# A fitted model's guesses (not first-principles results)

Q: What does ML-r2SCAN give for Sc$_{2}$TeSe$_{2}$ in Immm, #71?
A: The electronic permittivity by r2SCAN is 10.

Task: estimate the ML-HSE06 result for beryllium molybdate in P$\bar{4}$3m, #215.
Answer: electronic permittivity 2.5

Task: estimate the ML-HSE06 result for TlIn$_{3}$S$_{3}$ in Pnnm, #58.
Answer: electronic permittivity 8

Q: What does ML-r2SCAN give for Ca$_{2}$H$_{3}$B$_{5}$O$_{11}$ in C2, #5?
A: The electronic permittivity is 2.7.